Crystal & Theory & Remark & Result \\
\hline
cubic ZnS (110)/sulvanite-type Cu$_3$TaTe$_4$ (110) heterojunction & ML-r2SCAN+rVV10 with HSE06 band edges & - & valence band offset (ZnS relative to Cu$_3$TaTe$_4$) -1.60 eV \\
P4/nmm PbClF(001) on P4mm BaTiO3(110) & ML-r2SCAN+rVV10 with HSE06 band edges & - & valence band offset (PbClF relative to BaTiO$_3$) -0.32 eV \\
rhombohedral NaHoS$_2$ (10$\bar{1}$4)/cubic PbS (111) heterojunction & ML-r2SCAN+rVV10 with HSE06 band edges & 4f levels left out & valence band offset (NaHoS$_2$ relative to PbS) -1.72 eV \\
P-4m2 CdZnTe2(100) [zincblende (110)] on Fm-3m NaI(100) & ML-r2SCAN+rVV10 with HSE06 band edges & - & valence band offset (CdZnTe$_2$ relative to NaI) 1.27 eV \\
rhombohedral KDyS$_2$ (10$\bar{1}$4)/cubic MgTe$_2$ (100) heterojunction & ML-r2SCAN+rVV10 with HSE06 band edges & 4f levels left out & valence band offset (KDyS$_2$ relative to MgTe$_2$) -0.68 eV \\
hexagonal Si$_3$N$_4$ (10$\bar{1}$0)/InSe (0001) (P6$_3$/mmc) heterojunction & ML-r2SCAN+rVV10 with HSE06 band edges & - & valence band offset (Si$_3$N$_4$ relative to InSe) -0.80 eV \\
rhombohedral NaScO$_2$ (10$\bar{1}$4)/SiO$_2$ (101) (P4$_1$2$_1$2) heterojunction & ML-r2SCAN+rVV10 with HSE06 band edges & - & valence band offset (NaScO$_2$ relative to SiO$_2$) 1.79 eV \\
tetragonal NaMgAs (101)/hexagonal Si$_3$N$_4$ (10$\bar{1}$0) heterojunction & ML-r2SCAN+rVV10 with HSE06 band edges & - & valence band offset (NaMgAs relative to Si$_3$N$_4$) 1.52 eV \\
orthorhombic RuGa$_2$ (010)/zinc-blende BN (111)A heterojunction, lattice match 4 & ML-r2SCAN+rVV10 with HSE06 band edges & - & valence band offset (RuGa$_2$ relative to BN) 2.68 eV \\
tetragonal LaOF (100)/tetragonal YPO$_4$ (100) heterojunction & ML-r2SCAN+rVV10 with HSE06 band edges & - & valence band offset (LaOF relative to YPO$_4$) 0.96 eV \\
Fm-3m BaF2(110) on Pca21 HfO2(110) & ML-r2SCAN+rVV10 with HSE06 band edges & - & valence band offset (BaF$_2$ relative to HfO$_2$) -2.77 eV \\
B1 MgO (100)/trigonal BaSb$_2$O$_6$ (11$\bar{2}$0) heterojunction & ML-r2SCAN+rVV10 with HSE06 band edges & - & valence band offset (MgO relative to BaSb$_2$O$_6$) 0.98 eV \\
trigonal SrSb$_2$O$_6$ (10$\bar{1}$1)/rhombohedral Sb$_2$Te$_3$ (0001) heterojunction & ML-r2SCAN+rVV10 with HSE06 band edges & - & valence band offset (SrSb$_2$O$_6$ relative to Sb$_2$Te$_3$) -3.44 eV \\
orthorhombic Pb$_3$O$_4$ (100)/cubic Th$_3$P$_4$ (100) heterojunction & ML-r2SCAN+rVV10 with HSE06 band edges & - & valence band offset (Pb$_3$O$_4$ relative to Th$_3$P$_4$) -1.25 eV \\
cubic BeS (110)/hexagonal WS$_2$ (0001) heterojunction & ML-r2SCAN+rVV10 with HSE06 band edges & - & valence band offset (BeS relative to WS$_2$) -1.71 eV \\
cubic CdSe (100)/rhombohedral RbHoS$_2$ (0001) heterojunction & ML-r2SCAN+rVV10 with HSE06 band edges & 4f levels left out & valence band offset (CdSe relative to RbHoS$_2$) -0.18 eV \\
cubic GaAs (110)/NaCl-type KI (110) heterojunction, lattice match 2 & ML-r2SCAN+rVV10 with HSE06 band edges & - & valence band offset (GaAs relative to KI) 1.85 eV \\
F-43m SiC(110) on F-43m GaAs(110) & ML-r2SCAN+rVV10 with HSE06 band edges & - & valence band offset (SiC relative to GaAs) -1.14 eV \\
P-4m2 AlInP2(112) [zincblende (110)] on P-42m AgIn5Se8(001) & ML-r2SCAN+rVV10 with HSE06 band edges & - & valence band offset (AlInP$_2$ relative to AgIn$_5$Se$_8$) -0.10 eV \\
Pa-3 RuSe2(100) on P-43m Cu3TaS4(100) & ML-r2SCAN+rVV10 with HSE06 band edges & - & valence band offset (RuSe$_2$ relative to Cu$_3$TaS$_4$) 0.34 eV \\
tetragonal InGaAs$_2$ (001) [zincblende (100)]/cubic Si (110) heterojunction, lattice match 4 & ML-r2SCAN+rVV10 with HSE06 band edges & - & valence band offset (InGaAs$_2$ relative to Si) 0.16 eV \\
tetragonal BaTe$_2$ (112)/monoclinic NiPS$_3$ (001) heterojunction & ML-r2SCAN+rVV10 with HSE06 band edges & - & valence band offset (BaTe$_2$ relative to NiPS$_3$) 2.22 eV \\
orthorhombic SrHfO$_3$ (101)/cubic K$_2$PdCl$_6$ (110) heterojunction & ML-r2SCAN+rVV10 with HSE06 band edges & - & valence band offset (SrHfO$_3$ relative to K$_2$PdCl$_6$) 0.71 eV \\
cubic InSb (110)/rhombohedral GeSb$_2$Te$_4$ (0001) heterojunction, lattice match 2 & ML-r2SCAN+rVV10 with HSE06 band edges & - & valence band offset (InSb relative to GeSb$_2$Te$_4$) 0.15 eV \\